Every entry in this file is a machine-learned estimate of what the listed functional would return, not a calculated or measured result. Some random noise has been added.

The capture energy (drop in energy on adding one neutral interstitial to the neutral cluster) that ML-predicted HSE06 assigns to a vacancy decorated with three As on adjacent substitutional sites in α-germanium with an interstitial Mo atom attached is about 2.3 eV.
[ML-predicted HSE06] The Eb (isolated defects minus complex) for neutral defects for Hf on a lattice site neighboring Ag at an interstitial site (Hf(Si)–Ag(i)) in diamond cubic Si is 2.31 eV.
For W at an interstitial site attached to a vacancy whose nearest neighbours include two Te in diamond-cubic Ge (Fd-3m) (remark: all defects neutral), the interstitial trapping energy expected from ML-predicted HSE06 is about 2.5 eV.
For a system consisting of a vacant site bordered by one Ga and two Se in substitutional positions in germanium, the ML-predicted HSE06 total binding energy (fully separated minus clustered, neutral charge states throughout) is 5.0 eV.
For Sn on Si's site next to interstitial Fe in zinc-blende SiGe (F-43m, an ordered alloy), the ML-predicted HSE06 pairing energy (neutral defects, energy cost of separating the pair) is 0.13 eV.
Here the attachment energy (one extra neutral interstitial joining a neutral cluster, positive if bound) for α-Ge containing an interstitial O atom attached to a dopant-vacancy complex of composition Sb4V is given by ML-predicted HSE06 as about 0.6 eV.
At the ML-predicted HSE06 level, the interstitial-to-cluster binding energy for the vacancy-dopant cluster N2V in diamond cubic Si after capturing the Sc_i defect (remark: all defects neutral) is 3.57 eV.
What does ML-predicted HSE06 give for the neutral-interstitial binding energy of Pd at an interstitial site attached to a dopant-vacancy complex of composition P3V in diamond cubic Si (Fd-3m)? 3.4 eV.
